Estimated by a model fitted to DFT

* monoclinic ZrO2, B on Zr's site next to Mn on Zr's site: ML-predicted HSE06 (remark: shallow levels aren't counted) ε(+1/0) above the valence band maximum 0.93 eV